Machine-learning estimates, not calculations

Crystal; Functional; Remark; Work of separation [J/m²]
silica(101) [P41212] covered by bcc lithium(111); ML-predicted r2SCAN+rVV10; this method failed a lab check: work of separation; 3.15
P63/mmc Hf(0001) on P6/mmm AlB2(0001); ML-predicted r2SCAN+rVV10; -; 5.77
Pm-3m ScAl3(100) on Pmn21 Te2SO7(010); ML-predicted r2SCAN+rVV10; this method failed a lab check: work of separation; 0.87
P-62m TaN(10-10) on R-3c Ga2O3(0001); ML-predicted r2SCAN+rVV10; this method failed a lab check: work of separation; 2.96
hexagonal molybdenum mononitride (10-10) covered by cubic SrHg(100); ML-predicted r2SCAN+rVV10; -; 2.11
rhombohedral KPrO2(0001) covered by tetragonal niobium phosphide (101); ML-predicted r2SCAN+rVV10; this method failed a lab check: work of separation; 0.7
P63/mmc Os(0001) on Fm-3m Co2MnSi(211); ML-predicted r2SCAN+rVV10; -; 4.82
orthorhombic YGe(001) covered by body-centered tetragonal indium(101); ML-predicted r2SCAN+rVV10; -; 1.35
Pnnm InS(010) on R-3m CdCl2(0001); ML-predicted r2SCAN+rVV10; -; 0.18
cubic zinc sulfide (111)A covered by hexagonal silicon nitride (0001); ML-predicted r2SCAN+rVV10; -; 1.63
rhombohedral copper gallium oxide (01-12) covered by tetragonal tungsten disilicide (001); ML-predicted r2SCAN+rVV10; this method failed a lab check: work of separation; 1.69
wurtz-stannite Cu2CdSiSe4(010) covered by hexagonal Pt2Si3(0001); ML-predicted r2SCAN+rVV10; this method failed a lab check: work of separation; 1.23
Ba(110) on Y-ended YB2(0001) (aluminium diboride structure); ML-predicted r2SCAN+rVV10; this method has passed no lab check, and failed one on pairs that react; 1.14
tetragonal copper aluminum disulfide (103) covered by fcc gold(111); ML-predicted r2SCAN+rVV10; this method failed a lab check: work of separation; 1.1
cubic MgSe2(110) covered by rutile ruthenium dioxide (110); ML-predicted r2SCAN+rVV10; this method failed a lab check: work of separation; 1.91
rhombohedral GST124(0001) covered by hexagonal Zr5Al3C(0001); ML-predicted r2SCAN+rVV10; this method failed a lab check: work of separation; 2.14